These calculated values have been blurred a little, so none is exact

Formula; Symmetry; Case; Theory; Remark; Result
rutile SnO2; -; first-neighbour pair formed by substitutional Ga on the Sn site and the Zn-on-Sn substitution; approximate HSE06; the host may rearrange around Ga_Sn–Zn_Sn(0); binding energy (positive if they attract) (Ga_Sn(0) + Zn_Sn(0) → Ga_Sn–Zn_Sn(0)) 1.35 eV
zinc-blende GaP; F-43m; Si on Ga's site next to a vacancy of P; approximate HSE06; "Si_Ga–v_P can rearrange into a lower defect; v_P can rearrange into a lower defect"; energy gain upon Si_Ga(+1) + v_P(+1) → Si_Ga–v_P(+2) -0.48 eV
monoclinic ZrO2; P21/c; extra F atom between lattice sites with the Hf_Zr substitutional defect as its nearest neighbour; approximate HSE06; "Hf_Zr–F_i(+1) can rearrange into a lower defect; Hf_Zr–F_i can rearrange into a lower defect; F_i(+1) can rearrange into a lower defect; F_i can rearrange into a lower defect"; binding energy (positive if they attract) (Fermi level at the host's own trapped hole's level) 0.17 eV
litharge-type SnO; -; nearest-neighbour configuration of the H_i defect and a single H interstitial; approximate HSE06; -; binding energy with pair and constituents neutral 1.83 eV
c-In2O3; -; F interstitial beside a N_O substitution; approximate HSE06; "N_O–F_i(0) can rearrange into a lower defect; the host may rearrange around N_O–F_i(0); N_O–F_i can rearrange into a lower defect; F_i can rearrange into a lower defect"; defect-pair binding energy for N_O(+1) + F_i(-1) → N_O–F_i(0) 0.67 eV
wurtzite AlN; P63mc; Be on Al's site next to a vacancy of Al; approximate HSE06; "Be_Al–v_Al(+2) can rearrange into a lower defect; the host may rearrange around Be_Al–v_Al(+2); Be_Al–v_Al can rearrange into a lower defect; v_Al can rearrange into a lower defect"; pair binding energy for a Fermi level at the valence band's top 1.28 eV
zinc-blende GaAs; -; B on Ga's site next to interstitial Li; approximate HSE06; -; binding energy (positive if they attract) (B_Ga(0) + Li_i(+1) → B_Ga–Li_i(+1)) 0.24 eV
beta-Ga2O3; -; complex of Be in place of one Ga atom and C substituting for O; approximate HSE06; -; binding energy (positive if they attract) (between neutral defects) 0.83 eV
wurtzite GaN; -; C on the N site paired with a vacancy on the N site; approximate HSE06; -; binding energy (Fermi level at mid-gap) 0.64 eV
4H-carborundum; P63mc, no. 186; aluminum atom occupying a silicon lattice site neighboring a vanadium atom occupying a silicon lattice site; approximate HSE06 hybrid DFT; -; binding energy Eb ((Al_Si–vanadium_Si)^× from Al_Si′ + vanadium_Si^•, energy cost of separating the pair) 0.9 eV
zinc-blende GaSb; -; Te substituting for Sb next to a vacant Ga site; approximate HSE06; -; binding energy of the pair in charge state -2 1.24 eV
2H-MoS2; -; P on S's site next to interstitial H; approximate HSE06; -; binding energy (positive if they attract) (between neutral defects) 2.71 eV
cuprite (Cu2O); -; V_O-V_O complex; approximate HSE06; -; association energy for v_O(0) + v_O(0) + e⁻ → v_O–v_O(-1) 0.18 eV
α-Al2O3; -; Zn_Al-V_Al complex; approximate HSE06; "Zn_Al–v_Al can rearrange into a lower defect; v_Al can rearrange into a lower defect"; stabilization energy of the pair in Zn_Al(-1) + v_Al(0) → Zn_Al–v_Al(-1) -0.21 eV
zircon, ZrSiO4; -; N on O's site next to a vacancy of O; approximate HSE06; -; fixed-charge binding energy (q = +2) 0.52 eV
bixbyite Sc2O3; -; Mg on Sc's site next to Mg on Sc's site; approximate HSE06; -; binding energy (positive if they attract) (Mg_Sc(0) + Mg_Sc(0) → Mg_Sc–Mg_Sc(0)) 0.73 eV
wurtzite ZnO; P63mc; substitutional silver on the zinc sublattice next to indium on the zinc site; approximate HSE06; -; binding energy at E_F = the valence band's top -0.72 eV
low quartz (SiO2); -; nearest-neighbour pair of C occupying one Si site and a single Cu interstitial; approximate HSE06; C_Si–Cu_i can rearrange into a lower defect; complex binding energy, C_Si(0) + Cu_i(+2) → C_Si–Cu_i(+2) 0.52 eV
cubic Y2O3; Ia-3; complex of Hf substituting for Y and the Y vacancy; approximate HSE06; "the host may rearrange around Hf_Y–v_Y(+2); the host may rearrange around v_Y(+1)"; complex binding energy, Hf_Y(+1) + v_Y(+1) → Hf_Y–v_Y(+2) 0.14 eV
β-Si3N4; P63/m; Ge_Si substitutional defect and substitutional Al on the Si site side by side; approximate HSE06; -; binding energy with the Fermi level at mid-gap 0.18 eV
SiGe, ordered as zinc blende (the real alloy is random); -; nearest-neighbour pair of B occupying one Ge site and a single P atom replacing Ge; approximate HSE06; -; binding energy for E_F pinned at the conduction band's bottom 0.12 eV
Hf0.5Zr0.5O2 in hafnia's polar orthorhombic form, with Hf and Zr in alternate (001) planes; -; N_O-W_Hf pair; approximate HSE06; a level of N_O–W_Hf may be missing; neutral complex dissociation energy 2.76 eV
monoclinic HfO2; P21/c; C replacing an O atom next to a H interstitial; approximate HSE06; -; binding energy for all-neutral constituents 4.01 eV
zinc-blende InP; -; complex of Be replacing an In atom and a vacancy on the In site; approximate HSE06; "Be_In–v_In can rearrange into a lower defect; v_In can rearrange into a lower defect"; energy lowering upon pairing, Be_In(-1) + v_In(-2) → Be_In–v_In(-3) -0.38 eV
silicon; -; 1NN complex of substitutional Sb on the Si site with P occupying one Si site; approximate HSE06; -; binding energy at E_F = the valence band's top -0.45 eV
α-CaF2; -; single La atom replacing Ca and the H interstitial side by side; approximate HSE06; the host may rearrange around La_Ca–H_i(-1); binding energy (positive if they attract) (La_Ca(0) + H_i(-1) → La_Ca–H_i(-1)) 0.36 eV
C; Fd-3m; C vacancy with the Sn-on-C substitution as its nearest neighbour; approximate HSE06; -; binding energy when E_F lies at the valence band's top 9.39 eV
rutile GeO2; -; H interstitial paired with a single Ge vacancy at nearest-neighbour distance; approximate HSE06; "the host may rearrange around v_Ge–H_i(+1); v_Ge–H_i can rearrange into a lower defect; v_Ge(0) can rearrange into a lower defect; the host may rearrange around v_Ge(0); v_Ge can rearrange into a lower defect"; binding energy of the +1 complex 1.46 eV
bulk 2H-WS2; -; Cl on the S sublattice and O occupying one S site side by side; approximate HSE06; -; charge-conserving binding energy for Cl_S(0) + O_S(0) → Cl_S–O_S(0) -0.22 eV
germanium; -; vacant Ge site and a vacancy left by a missing Ge atom on neighbouring sites; approximate HSE06; v_Ge–v_Ge(0) may not be converged; binding energy (attraction positive) for v_Ge(0) + v_Ge(0) → v_Ge–v_Ge(0) 1.75 eV
rutile (TiO2); -; complex of F on the O site and a Nb_Ti substitution; approximate HSE06; sensitive to the host's soft mode; binding energy for all-neutral constituents -0.11 eV
orthorhombic Si2N2O; -; first-neighbour pair formed by N occupying one O site and a single O vacancy; approximate HSE06; -; binding energy for N_O(-1) + v_O(0) → N_O–v_O(-1) 0.27 eV